formula; method; remark; result
In₀.₅Ga₀.₅As/Al₀.₃₇₅Ga₀.₆₂₅As heterojunction on a (001) GaAs substrate; ML-HSE06 + spin-orbit coupling; this method failed a lab check; ΔE_v (In₀.₅Ga₀.₅As relative to Al₀.₃₇₅Ga₀.₆₂₅As) 0.39 eV
In₀.₉₃₇₅Ga₀.₀₆₂₅As/In₀.₉₃₇₅Al₀.₀₆₂₅As₀.₆₈₇₅P₀.₃₁₂₅ heterojunction on a (110) InP substrate; ML-HSE06 + spin-orbit coupling; this method failed a lab check; ΔE_v (In₀.₉₃₇₅Ga₀.₀₆₂₅As relative to In₀.₉₃₇₅Al₀.₀₆₂₅As₀.₆₈₇₅P₀.₃₁₂₅) 0.21 eV
In₀.₀₆₂₅Ga₀.₉₃₇₅As/In₀.₃₇₅Al₀.₆₂₅As heterojunction on a (001) In₀.₁₂₅Ga₀.₈₇₅As substrate; ML-HSE06 + spin-orbit coupling; this method failed a lab check; ΔE_v (In₀.₀₆₂₅Ga₀.₉₃₇₅As relative to In₀.₃₇₅Al₀.₆₂₅As) 0.25 eV
Si₀.₄₃₇₅Ge₀.₅₆₂₅/In₀.₄₃₇₅Ga₀.₅₆₂₅As heterojunction on a (001) Si substrate; ML-HSE06 + spin-orbit coupling; this method failed a lab check; ΔE_v (Si₀.₄₃₇₅Ge₀.₅₆₂₅ relative to In₀.₄₃₇₅Ga₀.₅₆₂₅As) -0.06 eV
Zn0.375Cd0.625S0.6875Te0.3125/In0.125Ga0.875As0.5625P0.4375 on CdS0.5625Se0.4375(110); ML-HSE06 + spin-orbit coupling; this method failed a lab check; ΔE_v (Zn₀.₃₇₅Cd₀.₆₂₅S₀.₆₈₇₅Te₀.₃₁₂₅ relative to In₀.₁₂₅Ga₀.₈₇₅As₀.₅₆₂₅P₀.₄₃₇₅) -0.60 eV
Si₀.₈₄₃₇₅Ge₀.₁₅₆₂₅/Si₀.₃₁₂₅Ge₀.₆₈₇₅ heterojunction on a (110) Si substrate; ML-HSE06 + spin-orbit coupling; this method failed a lab check; ΔE_v (Si₀.₈₄₃₇₅Ge₀.₁₅₆₂₅ relative to Si₀.₃₁₂₅Ge₀.₆₈₇₅) -0.57 eV
CdTe/In₀.₁₈₇₅Al₀.₆₈₇₅Ga₀.₁₂₅Sb heterojunction on a (001) CdTe substrate; ML-HSE06 + spin-orbit coupling; this method failed a lab check; ΔE_v (CdTe relative to In₀.₁₈₇₅Al₀.₆₈₇₅Ga₀.₁₂₅Sb) -0.56 eV
GaAs₀.₃₁₂₅P₀.₅₆₂₅Sb₀.₁₂₅/Si₀.₇₈₁₂₅Ge₀.₂₁₈₇₅ heterojunction on a (001) Si₀.₃₇₅Ge₀.₆₂₅ substrate; ML-HSE06 + spin-orbit coupling; this method failed a lab check; ΔE_v (GaAs₀.₃₁₂₅P₀.₅₆₂₅Sb₀.₁₂₅ relative to Si₀.₇₈₁₂₅Ge₀.₂₁₈₇₅) 0.04 eV